{"compound": "SrAgAlF6", "space_group": "No. 163", "method": "ML-r2SCAN shifted to the HSE06 gap", "Abbe no.": 90}
{"compound": "NaHgS3", "space_group": "No. 14", "method": "ML-r2SCAN shifted to the HSE06 gap", "Abbe no.": 9.2}
{"compound": "Cs2Fe3CaF10", "space_group": "No. 2", "method": "ML-r2SCAN+U shifted to the HSE06 gap", "Abbe no.": 65}
{"compound": "potassium hexafluoroniobate(V)", "space_group": "No. 148", "method": "ML-r2SCAN shifted to the HSE06 gap", "Abbe no.": 59.8}
{"compound": "Ba5Re3O15(ClO3)", "space_group": "No. 185", "method": "ML-r2SCAN shifted to the HSE06 gap", "Abbe no.": 28.7}
{"compound": "CsLa(SeO4)2", "space_group": "No. 25", "method": "ML-r2SCAN shifted to the HSE06 gap", "Abbe no.": 52.8}
{"compound": "ZrAg2OsH8", "space_group": "No. 131", "method": "ML-r2SCAN shifted to the HSE06 gap", "Abbe no.": 9.2}
{"compound": "Sr6B2AsPO6", "space_group": "No. 15", "method": "ML-r2SCAN shifted to the HSE06 gap", "Abbe no.": 9.0}